README: all listed values are machine-learned estimates of what the stated method would give and should not be cited as calculations or measurements. Some random noise has been added.

Applied to the Mo(110)/LaAlO3(10-14) (rhombohedral perovskite structure) interface after the addition of B at 12.3 atoms per nm² (remark: not checked against measurements), surrogate r2SCAN gives the relaxed film-substrate work of separation as about 1.27 J/m2.
The short answer is that the surrogate r2SCAN+rVV10 work of adhesion (energy per area to part the interface into relaxed surfaces, leaving the impurity where the energy is lower) for Na(110) on TaB(111) (CrB structure) with 5.7 B atoms per square nanometre where the two meet (remark: this method has passed no lab check, and failed one on pairs that react) is about 1.5 J/m2.
The surrogate r2SCAN number for the relaxed film-substrate work of separation of Os(0001) on B-ended TiB2(0001) (aluminium diboride structure) with 14.4 atoms of C per square nanometre trapped beneath the film (remark: not checked against measurements) is 2.7 J/m².
The predicted relaxed work of separation (impurity left on the energetically preferred surface) for a layer of Rh(111) on a substrate of calcite-type CaCO3(10-14) with S at a dose of 3.7e14 cm^-2 sandwiched between them (remark: not checked against measurements), using surrogate r2SCAN, is about 0.2 J/m2.
According to surrogate r2SCAN, the relaxed separation work (lower of the values for leaving the impurity on the film or on the substrate) for W(110) in contact with WSi2(110) (molybdenum disilicide structure) across an interface containing 12.0 atoms of Mg per square nanometre (remark: not checked against measurements) equals 2.6 J/m².
Density functional theory with surrogate r2SCAN puts the interfacial work of separation for the Co(0001)/Al-ended 211 MAX-type V2AlC(0001) junction incorporating N at an areal density of 4.0 nm^-2 (remark: not checked against measurements) at about 3.8 J/m2.
The surrogate r2SCAN number for the work of separation after relaxation of CoAl(110) on rock salt-type MgO(001) with O at 0.20 monolayer coverage where the two meet (remark: not checked against measurements) is about 0.6 J/m2.
If surrogate r2SCAN+rVV10 is used for Co(0001) on A-type sesquioxide-type La2O3(0001) with H impurities at 7.5e14 cm⁻² between them (remark: this method failed a lab check: a work of adhesion's change between two substrates), the resulting relaxed separation work is 0.8 J/m².
Density functional theory with surrogate r2SCAN+rVV10 puts the work of separation (relaxed separated slabs minus the joined interface, per unit area, with the impurity on its preferred side) for an interface holding 4.1e14 N atoms per square centimetre between Pd(111) and IrO2(101) (rutile structure) (remark: this method has passed no lab check, and failed one on pairs that react) at 2.00 J/m2.
